Read every value below as a machine-learned estimate of what the stated method would give, not as a calculation or measurement. Some random noise has been added.

Modelling Ti2N(110) (anti-rutile structure) covered first with 1.3e15 H atoms per square centimetre and then with Cd(0001) (remark: this method has passed no lab check, and failed one on pairs that react) with surrogate r2SCAN+rVV10, one finds that the relaxed work of separation (cost per unit area of detaching the film, with the impurity on the more favourable face) is 1.11 J/m2.
If you need the impurity-modified work of separation for bixbyite-type Y2O3(110) covered first with H at 11.4 atoms per nm² and then with Cu(111) (remark: this method failed a lab check: a work of adhesion's change between two substrates), surrogate r2SCAN+rVV10 gives 1.1 J/m².
Here the incremental binding energy (separate cluster and interstitial minus the combined complex, all neutral) for the defect in silicon made by adding the Na_i defect to a vacancy decorated with one Zn on adjacent substitutional sites is given by surrogate HSE06 as 2.6 eV.
System: Au(111) deposited over Cl at an areal density of 6.0 nm^-2 on RuO2(110) (rutile structure) (remark: this method has passed no lab check, and failed one on pairs that react); functional: surrogate r2SCAN+rVV10; interfacial work of separation (both surfaces relaxed, impurity retained by the one that binds it more strongly): 0.9 J/m².
Surrogate HSE06 predicts the neutral-state binding energy for Fe substituting for Ge as a nearest neighbour of Zn at a site normally held by Ge in SiGe, ordered as zinc blende (the real alloy is random) to be -0.2 eV.
The surrogate r2SCAN functional places the dopant segregation energy for the Al-on-Si substitution at the interface between Y3Si5 and SiGe(001) (remark: an idealized interface) at -1.1 eV.
Surrogate HSE06 | a pair of adjacent defects in HfSiO4 comprising a vacancy left by a missing Si atom and Zn occupying one Si site (remark: all defects neutral) | pairwise binding energy | about 1.9 eV
For one C atom in an interstitial position at the interface between Ti2Ga3 (relaxed from COD 1522704) and Si(001) (remark: an idealized interface), surrogate r2SCAN gives the interface segregation energy (referenced to the dopant inside the semiconductor, negative if the best interface site attracts it) as -2.9 eV.
Within the surrogate HSE06 approximation, the pair stabilization energy (energy saved by combining two neutral defects into a neutral complex) for the nearest-neighbour configuration of a single Ge atom replacing Sn and the vanadium-on-Sn substitution in SnO takes the value about 0.7 eV.
For In(101) on HfO2(101) (tetragonal zirconia structure) with F at a dose of 1.2e15 cm^-2 trapped beneath the film (remark: not checked against measurements), surrogate r2SCAN gives the work of separation (relaxed separated slabs minus the joined interface, per unit area, with the impurity on its preferred side) as 1.2 J/m².
The surrogate HSE06 prediction for the defect-pair binding energy (all species neutral, positive for attraction) of 3C-SiC with the Cr interstitial sitting right next to H substituting for C is 4.7 eV.
What does surrogate r2SCAN give for the relaxed work of separation (cost per unit area of detaching the film, with the impurity on the more favourable face) of the Fe(110)/Sn-ended Zr2SnC(0001) (211 MAX structure) interface after the addition of a sheet density of 1.2e15 Mn atoms per cm² (remark: not checked against measurements)? about 2.74 J/m².
Using surrogate r2SCAN, we find that the interfacial dopant segregation energy for the O interstitial at the Re2P (relaxed from COD 9009204)/Si(001) interface (remark: an idealized interface) is -0.79 eV.
The binding energy obtained with surrogate HSE06 for F at an interstitial site in the first coordination shell of one Fe atom in an interstitial position in silicon (remark: all defects neutral) is about 0.7 eV.
